Values estimated by a neural network (not simulated directly):

AuBrS2 (I-42d), (110) surface; ML-DFT-r2SCAN; ionisation energy: 6.12 eV
Mg2CdSe3 (110) surface (Cmc2_1, #36); ML-DFT-r2SCAN; ionisation energy: 6.52 eV
YMoSe3 (2-30) surface (P-1, #2); ML-r2SCAN+rVV10; ionisation energy: 4.84 eV
LaAuO2 (01-12) surface (R-3m, #166); ML-DFT-r2SCAN; ionisation energy: 4.82 eV
CaWMoO7 (21-1) surface (P2_1/c, #14); ML-DFT-r2SCAN; ionisation energy: 8.00 eV
Al4SnSb2Te (102) surface (I-42m, #121); ML-r2SCAN+rVV10; ionisation energy: 5.03 eV
CsBi2Pb2S6 (001) surface (P-1, #2); ML-r2SCAN+rVV10; ionisation energy: 3.73 eV
RbDyBeTe3 (110) surface (Cmcm, #63); ML-DFT-r2SCAN (remark: 4f levels left out); ionisation energy: 4.48 eV